Properties predicted by machine learning for real and hypothetical materials:

At the ML-r2SCAN, with HSE06's ε∞ level, Ba3WO6 (C2/m) shows a static relative permittivity of 29.8.
At the ML-r2SCAN+rVV10 level, La8Sm5Te (I-4) shows an elastic shear modulus of 17.0 GPa.
At the ML-r2SCAN with hybrid band edges level, a-Ga0.6Zr0.4O1.24N0.31/InSb (remark: a learned potential made the glass; this method failed a lab check) shows an electron barrier height of 2.11 eV.
According to ML-DFT-r2SCAN, Ti3NiIr (C2/m) has a bulk elastic modulus of 176 GPa.
At the ML-r2SCAN with HSE06 band edges level, ScZn12 on Si(001) (remark: this method failed a lab check) shows a φ_Bn of 0.28 eV.
At the ML-DFT-r2SCAN level, V at infinite dilution in Zr (P6_3/mmc) shows a dissolution energy from the elemental solute of 0.63 eV.
At the ML-DFT-HSE06 level, Cs2MgCl5 (I4mm) shows an estimated band gap E_g of 1.84 eV.
According to ML-DFT-HSE06, Sc incorporated on the H sublattice (Sc_H) in α-HIO3 (remark: further charges may be stable) has a (+1/0) CTL above the VBM of 2.21 eV.
According to ML-r2SCAN+rVV10, Ba6Si2OS (I4/m) has a heat of formation of -1.31 eV per atom.
At the ML model of a learned potential level, non-crystalline silicon magnesium aluminum oxide (Si0.51Mg0.42Al0.07O1.545) shows a mass density of 2.57 g/cc.
At the ML-DFT-r2SCAN level, CeCu3O2(SeO3)2Cl (Pmmn) shows a valence-band hole effective mass of 3.3 m0.
At the ML-HSE06 with spin–orbit coupling level, the junction between AlxGa1−xP (x = 0.1875) and InxGa1−xP (x = 0.25), coherently strained to (110)-oriented Al0.125Ga0.875P (remark: this method failed a lab check) shows a valence band offset ΔE_v (positive if lower in the second layer) of -0.29 eV.
According to ML-r2SCAN on a learned potential's paths, O vacancy diffusion in BiYO3 (C2/c) (ion charge: -2, path: the easiest) has a barrier height for migration of 0.56 eV.
At the ML-r2SCAN+U level, MgNiHfO4 (Imma) (remark: without LO-TO splitting) shows a highest phonon wavenumber at q = 0 (without LO–TO splitting) of 691 cm⁻¹.
According to ML-DFT-r2SCAN, HfTh4Nb8Ge8C3 (P2/m) has an elastic shear modulus of 91 GPa.
At the ML-DFT-r2SCAN level, Pd2CrGa (P4/mmm) shows a heat of formation of -0.43 eV per atom.